Learned estimates of DFT results for possibly hypothetical materials (not first-principles results).

Calculations on orthorhombic BaMoO4 (Cmcm, no. 63) with ML-DFT-r2SCAN yield a hole effective mass along c of 4.8 mₑ.

Calculations on monoclinic Fr3SF8 (P2_1/c, no. 14) with ML-DFT-r2SCAN yield a hole effective mass along c of 15.1 mₑ.

Calculations on tetragonal Li5Ga5I12Cl8 (I-4, no. 82) with ML-r²SCAN+rVV10 yield a hole effective mass along c of 6.2 mₑ.

Calculations on trigonal CaAlSnH (P3m1, no. 156) with ML-DFT-r2SCAN yield a hole effective mass along c of 0.80 mₑ.